Learned estimates of DFT results (not calculations):

formula & symmetry & system & functional & remark & result \\
\hline
Im$\bar{3}$m Nb(110)/P2$_1$3 RuSi(100) & - & - & ML-r²SCAN+rVV10 & this method failed a lab check & work of separation 4.57 J/m² \\
LaZnSn2 & P4/nmm & - & ML-r2SCAN meta-GGA & - & plasma frequency 4.33 eV \\
hexagonal FeGaB & P$\bar{6}$m2 & - & ML-r2SCAN meta-GGA & - & bulk modulus 152 GPa \\
Sr$_{27.6}$Si$_{18.4}$O$_{33.5}$N$_{20.5}$ glass & - & - & ML-HSE06 hybrid DFT & a learned potential made the glass & estimated gap with tail states 3.13 eV \\
Nb$_3$Ir–AlN(000$\bar{1}$) interface & - & - & ML-r2SCAN meta-GGA & - & interface energy 2.50 J/m² \\
triclinic Rb$_{10}$MoAs$_{14}$O$_2$S$_2$I$_2$ & P1 & - & ML-G0W0 with spin-orbit coupling & - & estimated band gap 2.02 eV \\
P$\bar{4}$m2 HgCdTe$_2$(001) [zincblende (100)] on an I4/mmm Na$_2$HgO$_2$(001) substrate & - & - & ML-r²SCAN+rVV10 with HSE06 band edges & - & valence offset (film less substrate) 0.53 eV \\
amorphous Al53La29Si12Ti6 oxide & - & - & ML-r2SCAN meta-GGA & a learned potential made the glass & formation energy -3.32 eV/atom \\
tetragonal Ca$_5$Ga$_3$Ge$_3$IrPt$_6$ & P4/nmm & - & ML-r2SCAN meta-GGA & - & shear modulus 37.0 GPa \\
Si$_{15.7}$La$_{9.8}$Ti$_{7.3}$Zr$_{2.1}$O$_{65}$ glass & - & - & ML-r²SCAN+rVV10 & a learned potential made the glass & density 4.13 g/cm³ \\
GaRu on amorphous HfO2 & - & - & ML-r2SCAN meta-GGA & a learned potential made the glass; this method failed a lab check & effective work function 3.96 eV \\
W (tungsten) & - & rhodium dissolved at low concentration & ML-r2SCAN meta-GGA & - & heat of solution from its element 0.97 eV \\
amorphous Zr17Si12Se71 & - & - & ML-r²SCAN+rVV10 & a learned potential made the glass & formation energy -0.69 eV/atom \\
tetragonal Sr$_4$Zr$_3$TiO$_{12}$ & I4mm & Sr vacancy migration, ion charge: 2, path: the easiest & ML-HSE06 on a learned potential's paths & - & migration barrier 2.87 eV \\
La2Pd2O5 & P42/m & - & ML-HSE06 hybrid DFT & - & electronic permittivity 5.64 \\
monoclinic Pt$_3$InBi$_5$ & P2/m & (101) slab & an ML model of the study of adsorption in HSE06+D4 (starting from r²SCAN+rVV10's structures) & - & adsorption energy of CO by HSE06+D4 -1.06 eV \\
hexagonal MnNiGe & P6$_3$/mmc & (11$\bar{2}$4) slab & ML-r2SCAN meta-GGA & - & work function 4.47 eV \\
TiGeSi10N16 & Pm & - & ML-r2SCAN meta-GGA & - & energy of formation -1.19 eV per atom \\
orthorhombic Co$_3$B$_2$ & Pnnm & (101) slab & ML-r2SCAN meta-GGA & - & surface energy 2.64 J/m² \\
gallium-antimony-tellurium-selenium glass (15 at.% Ga, 17 at.% Sb, 45 at.% Te and 23 at.% Se) & - & - & an ML model of a learned potential & - & density 5.47 g/cm³ \\
orthorhombic HgPu$_2$F$_7$ & Cmmm & - & ML-r2SCAN meta-GGA & - & energy of formation -3.55 eV per atom \\
W$_{17.2}$In$_{6.9}$Si$_{4.6}$O$_{71.3}$ glass & - & - & ML-r²SCAN+rVV10 & a learned potential made the glass & formation energy -2.26 eV/atom \\
cubic TaCo$_3$Ru$_4$ & Im$\bar{3}$m & - & ML-r2SCAN meta-GGA & - & estimated band gap 0.00 eV \\
monoclinic (NH$_4$)$_2$Ni(SO$_4$)$_2$·6H$_2$O & P2$_1$/c & - & ML-r²SCAN+U & - & estimated band gap 4.93 eV \\
SnMn3O8 & Immm & (100) surface & ML-r2SCAN meta-GGA & - & surface energy 1.20 J/m² \\
tetragonal BaCa$_4$Ge$_3$ & P4/mmm & - & ML-r2SCAN meta-GGA & without LO-TO splitting & top optical phonon 233 cm⁻¹ \\
tetragonal Y$_2$TaVO$_8$ & I4$_1$/a & - & ML-r2SCAN meta-GGA & - & mean lattice thermal conductivity with one isotope of each element at 300 K by the Boltzmann equation in r2SCAN 3.8 W/(m K) \\
triclinic ScB$_3$W$_3$S$_{18}$ & P$\bar{1}$ & - & ML-DD-RSH-CAM with spin-orbit coupling & - & estimated band gap 2.60 eV \\
Fm$\bar{3}$m PbS(100) contacted by Pm$\bar{3}$n Mo$_3$Ge(100) & - & - & ML-r²SCAN+rVV10 with HSE06 band edges & this method failed a lab check & electron barrier -0.04 eV \\
amorphous Zn44Mg29Al16Sb11 oxide & - & - & ML-r2SCAN meta-GGA & a learned potential made the glass & static dielectric constant 11.5 \\
amorphous Sc0.8Al0.2O1.29N0.14 on 4H-SiC & - & - & ML-r²SCAN with hybrid band edges & a learned potential made the glass; this method failed a lab check & electron barrier 0.63 eV \\
Yb3Si5 on BeTe(001) & - & - & ML-r2SCAN meta-GGA & - & interface energy 0.03 J/m² \\